These calculated values have been blurred a little, so none is exact

approximate HSE06 gives interstitial H next to interstitial O in monoclinic ZrO2 a thermodynamic charge transition level (-1/-3) from the valence band of 4.25 eV.

approximate HSE06 predicts that S at a site normally held by N as a nearest neighbour of substitutional O on the N site in wurtzite AlN has a defect-pair binding energy for O_N(-1) + S_N(+1) → O_N–S_N(0) of 1.42 eV.

approximate HSE06 predicts that S on the O sublattice adjacent to substitutional Sr on the Hf site in monoclinic HfO2 has a ε(+2/0) − E_V of 1.75 eV.

approximate HSE06 predicts that the 1NN complex of substitutional Hf on the Al site with a single Ge atom replacing Al in α-Al2O3 (R-3c) (remark: some electrons of Ge_Al–Hf_Al(-4) may be the host's own; Ge_Al–Hf_Al(-4) may not be converged; the host may rearrange around Ge_Al–Hf_Al(-4)) has a -2/-4 transition level relative to the CBM (downward) of -0.03 eV.

approximate HSE06 predicts that a nearest-neighbor pair of a copper interstitial and carbon at a silicon site in low quartz (SiO2) (remark: the host may rearrange around C_Si–Cu_i(-1); C_Si–Cu_i can rearrange into a lower defect; the host may rearrange around Cu_i(-1)) has a pair binding energy (C_Si(0) + Cu_i(-1) → C_Si–Cu_i(-1)) of 1.92 eV.

approximate HSE06 gives N on the O sublattice next to the N-on-O substitution in Si2N2O (Cmc21) a binding energy (positive if they attract) (Fermi level at the conduction band's bottom) of -0.55 eV.

approximate HSE06 predicts that the V_Si defect directly beside Pt on the Si sublattice in c-Si (remark: the host may rearrange around v_Si(-2)) has a pair binding energy for a Fermi level at the conduction band's bottom of 3.46 eV.

approximate HSE06 predicts that Mg on Hf's site next to Sr on Hf's site in HfZrO4 (Pc) (an ordered alloy) (remark: the host may rearrange around Mg_Hf–Sr_Hf(-2)) has a binding energy of the pair in charge state -2 of 1.36 eV.